Surrogate-model predictions

Pm-3m Ti3InN(111) on Pm-3m SrTl(110)
functional: ML-predicted r²SCAN+rVV10
work of interfacial separation: 1.86 J/m2

Pnma TiSi(001)/Cmc21 K2S3(100)
functional: ML-predicted r²SCAN+rVV10
remark: this method failed a lab check: work of separation
work of interfacial separation: 1.35 J/m2

Im-3m W(110)/Fm-3m TbAs(100)
functional: ML-predicted r²SCAN+rVV10
work of interfacial separation: 2.48 J/m2

P63/mmc Os(0001)/Pm-3m NiAl(110)
functional: ML-predicted r²SCAN+rVV10
work of interfacial separation: 4.65 J/m2